ML estimates

Formula; Space group; System; Theory; Result
magnesium thiogallate; Cccm, #66; at T = 300 K; ML-r2SCAN+rVV10; lattice thermal conductivity κ_pure of isotopically pure material 4.6 W/(m·K)
RbCuHfS3; Cmcm, #63; at T = 300 K; ML-r2SCAN+rVV10; lattice thermal conductivity κ_pure of isotopically pure material 3.07 W/(m·K)
Gd3Lu3S2Cl14; P3m1; temperature: 300; ML-r2SCAN+rVV10; average lattice thermal conductivity κ_L at room temperature without isotope scattering (Boltzmann transport equation, r2SCAN) 0.94 W/(m·K)
magnesium orthostannate; Pnma, #62; -; ML-r2SCAN; average lattice thermal conductivity κ_L at room temperature without isotope scattering (Boltzmann transport equation, r2SCAN) 4.0 W/(m·K)
Ca18Hf5N4O38; P-421m; -; ML-r2SCAN; average lattice thermal conductivity κ_L at room temperature without isotope scattering (Boltzmann transport equation, r2SCAN) 1.86 W/(m·K)
CsKS; P4/nmm, #129; temperature: 300; ML-r2SCAN+rVV10; average lattice thermal conductivity κ_L at room temperature without isotope scattering (Boltzmann transport equation, r2SCAN) 1.00 W/(m·K)
KLaSe2; R-3m, #166; -; ML-r2SCAN; average lattice thermal conductivity κ_L at room temperature without isotope scattering (Boltzmann transport equation, r2SCAN) 3.4 W/(m·K)
La2Mg2SbAsO2; P-42m; at 300 K; ML-r2SCAN; lattice thermal conductivity κ_pure of isotopically pure material 5.3 W/(m·K)
C12H26O2; P2_1/c, #14; -; ML-r2SCAN; average lattice thermal conductivity κ_L at room temperature without isotope scattering (Boltzmann transport equation, r2SCAN) 1.86 W/(m·K)
BaMnO(BO3); Pnma, #62; at T = 300 K; ML-r2SCAN+U; lattice thermal conductivity κ_pure of isotopically pure material 2.53 W/(m·K)
MgGeSe2; P3m1; at 300 K; ML-r2SCAN+rVV10; lattice thermal conductivity κ_pure of isotopically pure material 3.9 W/(m·K)
Ga2Al2GeO8; C2/m, #12; at T = 300 K; ML-r2SCAN; lattice thermal conductivity κ_pure of isotopically pure material 22.7 W/(m·K)
TlNaLaAg(BO3)2; P2_1/c, #14; temperature: 300; ML-r2SCAN; average lattice thermal conductivity κ_L at room temperature without isotope scattering (Boltzmann transport equation, r2SCAN) 0.88 W/(m·K)
BiBeVO5; P-1; at 300 K; ML-r2SCAN+U; lattice thermal conductivity κ_pure of isotopically pure material 3.5 W/(m·K)
aluminium titanate; P2/m, #10; at T = 300 K; ML-r2SCAN; lattice thermal conductivity κ_pure of isotopically pure material 13.6 W/(m·K)
Sr5Ag2H10; Cc; at 300 K; ML-r2SCAN; lattice thermal conductivity κ_pure of isotopically pure material 1.78 W/(m·K)
CoSn2Ge3F18; P3m1, #156; at T = 300 K; ML-r2SCAN; lattice thermal conductivity κ_pure of isotopically pure material 0.86 W/(m·K)
C13H13ClN4O; P-1, #2; -; ML-r2SCAN+rVV10; average lattice thermal conductivity κ_L at room temperature without isotope scattering (Boltzmann transport equation, r2SCAN) 1.63 W/(m·K)
Mg2FePaS6; R3, #146; at T = 300 K; ML-r2SCAN+U; lattice thermal conductivity κ_pure of isotopically pure material 2.48 W/(m·K)
Gd3BiO6; Cmc2_1, #36; at T = 300 K; ML-r2SCAN; lattice thermal conductivity κ_pure of isotopically pure material 2.25 W/(m·K)
Al3AsSe2S; Cm; temperature: 300; ML-r2SCAN+rVV10; average lattice thermal conductivity κ_L at room temperature without isotope scattering (Boltzmann transport equation, r2SCAN) 15.0 W/(m·K)
Mg2CdZn2S5; Imm2; -; ML-r2SCAN; average lattice thermal conductivity κ_L at room temperature without isotope scattering (Boltzmann transport equation, r2SCAN) 10.0 W/(m·K)
Ga4GeAs2S; I-42m; -; ML-r2SCAN+rVV10; average lattice thermal conductivity κ_L at room temperature without isotope scattering (Boltzmann transport equation, r2SCAN) 15.4 W/(m·K)
N3Ge; P-4m2, #115; at T = 300 K; ML-r2SCAN; lattice thermal conductivity κ_pure of isotopically pure material 14.3 W/(m·K)
CsRbHg3Te4; I-42m, #121; -; ML-r2SCAN+rVV10; average lattice thermal conductivity κ_L at room temperature without isotope scattering (Boltzmann transport equation, r2SCAN) 0.281 W/(m·K)
Ga4As2O9; Pbam, #55; at T = 300 K; ML-r2SCAN; lattice thermal conductivity κ_pure of isotopically pure material 5.6 W/(m·K)
KSbO3; R-3; at 300 K; ML-r2SCAN; lattice thermal conductivity κ_pure of isotopically pure material 6.5 W/(m·K)
Sc2GeSe4; P2_12_12, #18; -; ML-r2SCAN+rVV10; average lattice thermal conductivity κ_L at room temperature without isotope scattering (Boltzmann transport equation, r2SCAN) 1.10 W/(m·K)
Cs2Rb4Pd3C6; C2/m, #12; -; ML-r2SCAN; average lattice thermal conductivity κ_L at room temperature without isotope scattering (Boltzmann transport equation, r2SCAN) 2.79 W/(m·K)
Sb7GaGeO8; F-43m; at 300 K; ML-r2SCAN; lattice thermal conductivity κ_pure of isotopically pure material 1.19 W/(m·K)
La2GdSc3O9; P6_3/mmc, #194; -; ML-r2SCAN; average lattice thermal conductivity κ_L at room temperature without isotope scattering (Boltzmann transport equation, r2SCAN) 3.4 W/(m·K)
CaReO4; Pc, #7; at T = 300 K; ML-r2SCAN; lattice thermal conductivity κ_pure of isotopically pure material 2.55 W/(m·K)